an ML model of an optimally tuned hybrid with spin-orbit coupling gives hexagonal La4Tl2O9 (P6_3/m) an estimated band gap of 3.5 eV.

ML-HSE06 hybrid DFT predicts that BaInBWS8 (P-1) has an estimated band gap of 2.3 eV.

ML-HSE06 hybrid DFT gives orthorhombic barium selenide (Cmcm) an estimated band gap of 2.6 eV.

ML-HSE06 hybrid DFT predicts that monoclinic PtLi2Se2 (Pm) has an estimated band gap of 1.6 eV.

ML-HSE06 hybrid DFT predicts that Fr2PtH4 (I4/mmm) has an estimated band gap of 3.7 eV.

ML-HSE06 hybrid DFT predicts that trigonal Ti2Zr4SiB2P9 (P3m1) has an estimated band gap of 0.0 eV.

ML-G0W0 with spin-orbit coupling gives orthorhombic Sn2ZnCdCu4S8 (P2_12_12) an estimated band gap of 0.7 eV.

ML-HSE06 hybrid DFT predicts that orthorhombic Ni4GeSi (Pmn2_1) has an estimated band gap of 0.0 eV.

ML-HSE06 hybrid DFT predicts that monoclinic V3LuO8 (Cm) has an estimated band gap of 2.2 eV.

ML-HSE06 hybrid DFT gives tetragonal Y2LaAcP4O16 (I-4m2) an estimated band gap of 7.3 eV.

ML-HSE06 hybrid DFT gives orthorhombic Hf2ZnBeN4 (Cmcm) an estimated band gap of 1.8 eV.

ML-HSE06 hybrid DFT predicts that Li3PS4 (I-42m) has an estimated band gap of 3.9 eV.

ML-GW (G0W0 from HSE06) gives tetragonal Al2MgGeN4 (I-42m) an estimated band gap of 5.4 eV.

ML-HSE06 hybrid DFT gives MgGaON (Pca21) an estimated band gap of 3.5 eV.

ML-HSE06 hybrid DFT gives monoclinic NCl2NaF6 (P2/c) an estimated band gap of 3.6 eV.

ML-HSE06 hybrid DFT predicts that BiIr4S8 (C2/m) has an estimated band gap of 0.4 eV.

ML-HSE06 hybrid DFT predicts that tetragonal Ca2BaO2 (P-4m2) has an estimated band gap of 0.0 eV.

ML-HSE06 hybrid DFT predicts that Cu4Si5O8 (I-4m2) has an estimated band gap of 2.0 eV.

ML-HSE06+D3 gives Cd3HgSe4 (I-42m) an estimated band gap of 1.1 eV.

ML-HSE06 hybrid DFT gives trigonal SnInRbCl6 (P312) an estimated band gap of 3.7 eV.

ML-HSE06 hybrid DFT gives Ca12Al45Rh16Pb2 (P212121) an estimated band gap of 0.0 eV.

ML-HSE06 hybrid DFT predicts that Mg4Sc2BeZn2GeSe12 (P21/c) has an estimated band gap of 1.8 eV.

ML-HSE06 hybrid DFT predicts that MgCr2Se4 (Fd-3m) has an estimated band gap of 1.7 eV.

ML-HSE06+D3 gives trigonal rubidium oxide (P-3m1) an estimated band gap of 2.4 eV.